Estimated by a model fitted to DFT

I4/mcm Mo5Si3(101) on F-43m InAs(110); ML-estimated r²SCAN+rVV10 (remark: this method failed a lab check: work of separation); work of separation 2.2 J/m²
P63/mmc Co(10-10) on R-3m KDyS2(10-11); ML-estimated r²SCAN+rVV10 (remark: this method failed a lab check: work of separation); work of separation 1.2 J/m²
DyH2 (110) (Fm-3m)/BaAg5 (11-21) (P6/mmm) junction; ML-estimated r²SCAN+rVV10; work of separation 1.5 J/m²
SnS2 (0001) (P-3m1)/MoS2 (0001) (P63/mmc) junction; ML-estimated r²SCAN+rVV10; work of separation 0.3 J/m²
IrSi (101) (Pnma)/InGaO3 (0001) (P63/mmc) junction; ML-estimated r²SCAN+rVV10 (remark: this method failed a lab check: work of separation); work of separation 2 J/m²
Cu(001) on LiYF4(101) (scheelite structure); ML-estimated r²SCAN+rVV10 (remark: this method failed a lab check: a work of adhesion's change between two substrates); work of separation 0.5 J/m²
VB (010) (Cmcm)/Na (100) (Im-3m) junction; ML-estimated r²SCAN+rVV10; work of separation 1.1 J/m²
Fd-3m LaNi2(100) on P63/mmc V2GaC(0001); ML-estimated r²SCAN+rVV10; work of separation 3.7 J/m²
Y3TaO7 (100) (C2221)/Ta3N5 (001) (Cmcm) junction; ML-estimated r²SCAN+rVV10; work of separation 2.2 J/m²
Zr2Ni (101) (I4/mcm)/Ra (100) (Im-3m) junction; ML-estimated r²SCAN+rVV10; work of separation 1.3 J/m²
Ti (10-10) (P63/mmc)/Pt3Ge (211) (I4/mcm) junction; ML-estimated r²SCAN+rVV10; work of separation 5.7 J/m²
RuB2 (001) (Pmmn)/BaCl2 (100) (Pnma) junction; ML-estimated r²SCAN+rVV10 (remark: this method failed a lab check: work of separation); work of separation 0.9 J/m²
Pm-3m RuAl(110) on R-3c Ga2O3(0001); ML-estimated r²SCAN+rVV10 (remark: this method failed a lab check: work of separation); work of separation 1.7 J/m²
V3B4 (001) (Immm)/LaSb (100) (Fm-3m) junction; ML-estimated r²SCAN+rVV10; work of separation 2.3 J/m²
Fd-3m PrPt2(110) on P4/mmm CoPt(001); ML-estimated r²SCAN+rVV10; work of separation 4.1 J/m²
GaSe (0001) (P-6m2)/Tb2O2Te (101) (I4/mmm) junction; ML-estimated r²SCAN+rVV10; work of separation 0.4 J/m²
IrO2 (101) (P42/mnm)/TiAl3 (101) (I4/mmm) junction; ML-estimated r²SCAN+rVV10; work of separation 4.9 J/m²
Fm-3m Ir(100) on P21/m TiS3(10-1); ML-estimated r²SCAN+rVV10 (remark: this method failed a lab check: work of separation); work of separation 2.7 J/m²
V3Ge (100) (Pm-3n)/Rb2PtS2 (011) (Immm) junction; ML-estimated r²SCAN+rVV10 (remark: this method failed a lab check: work of separation); work of separation 1 J/m²
B-terminated Mo2B (001)/Pt (001) interface; ML-estimated r²SCAN+rVV10 (remark: this method has passed no lab check, and failed one on pairs that react); work of separation 5 J/m²
Im-3m Na(111) on P63/mmc ScAl3C3(0001); ML-estimated r²SCAN+rVV10 (remark: this method failed a lab check: work of separation); work of separation 1.4 J/m²
BaTiO3 (100) (P4mm)/Ba2ZnO3 (001) (C2/c) junction; ML-estimated r²SCAN+rVV10; work of separation 2 J/m²
IrF3 (01-12) (R-3c)/LiZnN (110) (F-43m) junction; ML-estimated r²SCAN+rVV10; work of separation 1.9 J/m²
TaAs (103) (I41md)/NiSi (001) (Pnma) junction; ML-estimated r²SCAN+rVV10; work of separation 2.6 J/m²